Surrogate-model predictions

## monoclinic HfO2 (P21/c), B_Hf substitutional defect immediately neighbouring Si occupying one Hf site
estimated HSE06 results
remark: shallow levels aren't counted
ε(+3/+2) above the valence band maximum: 0.09 eV

## 3C-SiC, nearest-neighbour configuration of the Fe interstitial and the Fe interstitial
ML-HSE06 results
remark: shallow levels aren't counted
thermodynamic charge transition level (+1/0) from the valence band: 2.02 eV

## w-AlN, tungsten in place of one aluminum atom beside a scandium atom occupying an aluminum site
ML-estimated HSE06 results
remark: shallow levels aren't counted
transition level above valence band (+2/+1): 2.44 eV

## rutile SnO2, W on the Sn site next to the O vacancy
estimated HSE06 results
remark: shallow levels aren't counted
transition level above valence band (+3/+2): 1.51 eV

## monoclinic ZrO2, interstitial Co beside an As atom occupying an O site
ML-HSE06 results
remark: shallow levels aren't counted
position of the -1/-2 level above the VBM: 4.9 eV

## θ-Al2O3 (C2/m), Sc_Al substitutional defect immediately neighbouring substitutional Sc on the Al site
estimated HSE06 results
remark: shallow levels aren't counted
thermodynamic charge transition level (+1/0) from the valence band: 0.13 eV

## Hf0.5Zr0.5O2 in hafnia's polar orthorhombic form, with Hf and Zr in alternate (001) planes, Ge substituting for Zr paired with Si on the Zr site
ML-predicted HSE06 results
remark: shallow levels aren't counted
transition level above valence band (0/-2): 4.16 eV

## diamond cubic Si (Fd-3m), one K atom in an interstitial position next to a single Au atom replacing Si
ML-estimated HSE06 results
remark: shallow levels aren't counted
E(0/-1) − E_VBM: 0.84 eV